# Estimates from a network trained on simulations for materials that may not exist (not calculations)

Compound; Space group; Case; Functional; Remark; Result
Sr8Ni6Ag3Pd2(101) surface; P2/m, #10; -; ML-DFT-r2SCAN; -; vacuum work function 2.52 eV
Tl3PbF5; P4_1, #76; -; ML-r²SCAN+rVV10; -; average electron effective mass 0.89 mₑ
ZnSb; Pbca, #61; at 300 K; ML-r²SCAN+rVV10; -; κ_lat without phonon-isotope scattering 2.68 W/(m·K)
Ti4FeSi; P4/mcc, #124; -; ML-DFT-r2SCAN; -; Drude plasma frequency 2.08 eV
Na5LaTe6; C2/m, #12; -; ML-r²SCAN+rVV10; -; bulk modulus K 25.9 GPa
Cd2SeTe (110)–PtSi interface; -; -; ML-DFT-r2SCAN; -; interfacial energy 0.78 J/m²
Pb-doped Au at 750 K; -; -; ML-DFT-r2SCAN; -; segregation free energy at grain boundaries (ΔF_seg) -0.45 eV
K3Mg18Tl2In6Pt6; R3m; neutral K vacancy, K-rich; ML-DFT-r2SCAN; -; energy of formation 0.95 eV
amorphous SiO2/HfO2 with an oxide layer of 75% Ca and 25% Dy; -; -; ML-DFT-r2SCAN; "a learned potential made the glass; this method failed a lab check; the HfO2 is largely crystalline"; threshold voltage shift ΔVth -0.770 V
Cs10YbPb2F17; C2/m, #12; -; ML-DFT-r2SCAN; -; r2SCAN high-frequency relative permittivity 2.35
Y3Ir7Ga4; C2/m, #12; -; ML-DFT-r2SCAN; -; formation energy -0.79 eV/atom
Cu2InAlTe2Se2; C2; neutral Cu vacancy, Cu-rich; ML-r²SCAN+rVV10; -; energy of formation 0.11 eV